ML estimates for real and hypothetical materials (not calculations):

With ML-HSE06, we obtain for Sn on Fe's site in FeSbO4 in C2/c (remark: further charges may be stable) an ε(+/0) − E$_v$ of 3.14 eV.
Calculations on triclinic CaGe$_2$O$_5$(10$\bar{1}$) on top of scheelite-type ZrGeO$_4$(001) with ML-r²SCAN+rVV10 with HSE06 band edges yield a valence-band offset (film minus the substrate) of 0.49 eV.
With ML-r²SCAN+U, we obtain for Mg$_4$P$_2$O in No. 139 an estimated energy gap of 1.97 eV.
Calculations on Ba$_{10}$SbTePtAu$_2$ in No. 12 with ML-r2SCAN yield a compression modulus of 15.3 GPa.
With ML-r2SCAN, we obtain for Ba$_7$Zr$_5$Sr in No. 63 a Drude plasma energy ħΩ_p of 1.49 eV.
Calculations on Pt$_2$Ag$_3$Cu$_3$F$_{14}$ in No. 19 with ML-r2SCAN yield a shear modulus G of 14.0 GPa.
With ML-r²SCAN+rVV10 with HSE06 band edges, we obtain for a rhombohedral Sb(0001)/hexagonal Al$_5$C$_3$N(0001) Schottky contact (remark: this method failed a lab check) an n-type Schottky barrier height of 1.42 eV.
With ML-r²SCAN with HSE06 band edges, we obtain for an IrTe$_2$/N-terminated diamond(111) stack (remark: this method failed a lab check) an n-type Schottky barrier height of 0.98 eV.
With ML-r²SCAN with HSE06 band edges, we obtain for ErH₂ on a Ge(100) substrate (remark: this method failed a lab check; 4f levels left out) an n-type Schottky barrier height of 0.29 eV.
Calculations on a (100) slab of Ti$_2$Ba$_5$N$_6$ in No. 2 (from the bulk band edges) with ML-HSE06 yield a valence band maximum below the vacuum level of 2.03 eV.
Calculations on a Pb(001)/Hf-terminated SrHfO$_3$(010) (orthorhombic perovskite type) stack with ML-r²SCAN+rVV10 (remark: this method failed a lab check) yield an interfacial work of separation of 0.55 J m⁻².
Calculations on ZnNd$_2$O$_4$ in No. 225 with ML-HSE06 yield a conduction-band effective mass of 0.40 m_e.
With ML-HSE06 + spin-orbit coupling, we obtain for the Zn$_x$Cd$_{1-x}$Te (x = 0.1875)/Zn$_{0.5}$Cd$_{0.3125}$Mg$_{0.1875}$Te heterojunction grown on CdTe(001) (remark: this method failed a lab check) a valence-band offset (first layer minus the second layer) of 0.03 eV.
Calculations on MnNa$_2$Cl$_6$ in No. 148 with ML-r²SCAN+U and HSE06 yield an ε(0) of 6.27.
Calculations on a Cd(0001)/ZrO$_2$(001) (baddeleyite structure) stack with ML-r²SCAN+rVV10 with HSE06 band edges yield an n-type Schottky barrier height of 0.91 eV.
With an ML model of the study of adsorption in HSE06 (starting from r²SCAN's structures), we obtain for a (001) slab of Bi$_3$RhTe in No. 11 an E$_{ad}$ of F using HSE06 of 0.16 eV.
With ML-r2SCAN, we obtain for ZnMn$_4$Te$_5$ in No. 156 (evaluated at temperature T = 300 K) a κ$_L$ (isotopically pure) of 4.9 W/mK.
Calculations on the point defect Li$_\text{Cd}$ in cadmium polonide in No. 216 (in the growth limit that most favours this defect) with ML-r²SCAN+rVV10 with HSE06 band edges (remark: further charges may be stable) yield a defect formation enthalpy with the Fermi energy at midgap of 0.47 eV.
With ML-r2SCAN, we obtain for RhTe on Ge(001) a specific interfacial energy of 0.34 J m⁻².
Calculations on a Td-WTe$_2$(001)/ferroelectric orthorhombic ZrO$_2$(110) Schottky contact, coincidence cell 3 with ML-r²SCAN+rVV10 with HSE06 band edges (remark: this method failed a lab check) yield an n-type Schottky barrier height of 3.23 eV.
With ML-RPBE, we obtain for a (0001) slab of TaKSe$_2$ in No. 187 a RPBE adsorption energy of CH$_3$ of 0.92 eV.
Calculations on Mn$_2$Ge$_3$O$_8$ in No. 12 with ML-r²SCAN+U (remark: without LO-TO splitting) yield a highest Γ-point phonon frequency of 724 1/cm.
Calculations on the point defect As$_\text{Ge}$ in Ge$_2$As$_2$S$_7$ in No. 33 with ML-HSE06 (remark: further charges may be stable) yield an ε(0/-) − E$_v$ of 1.74 eV.
Calculations on lanthanum in aluminum at 650 K with ML-r2SCAN yield a Gibbs free energy of grain boundary segregation of -1.80 eV.
With ML-r2SCAN, we obtain for a (110) slab of MgMo$_4$P$_2$ in No. 55 a work function Φ of 3.77 eV.
Calculations on NaSr3Be3(BO3)3F4 in R3m with ML-HSE06 yield an optical permittivity ε$_{opt}$ of 2.38.
With ML-HSE06 + spin-orbit coupling, we obtain for the In$_{0.625}$Al$_{0.375}$As$_{0.9375}$Sb$_{0.0625}$/InAs heterojunction grown on InP(001) (remark: this method failed a lab check) a conduction-band offset (second layer minus the first layer) of -0.50 eV.
Calculations on In$_2$ZnGeAs$_4$ in No. 121 (evaluated at temperature T = 300 K) with ML-r²SCAN+rVV10 yield a κ$_L$ (isotopically pure) of 14.7 W/mK.
With ML-r²SCAN+rVV10, we obtain for a (100) slab of Al$_2$CuNaS$_4$ in No. 31 a valence band maximum below the vacuum level of 4.83 eV.
Calculations on a Pd(001)/TiO$_2$(001) (anatase structure) stack with ML-r²SCAN+rVV10 with HSE06 band edges yield an n-type Schottky barrier height of 0.64 eV.
With an ML model of a dielectric-dependent hybrid + spin-orbit coupling, we obtain for SrTiO3/La0.5Y0.5LuO3 on SrTiO3(001) (remark: this method failed a lab check) a valence-band offset (first layer minus the second layer) of -0.29 eV.
With ML-HSE06, we obtain for CaMg4Ir in Cmcm an estimated energy gap of 0.00 eV.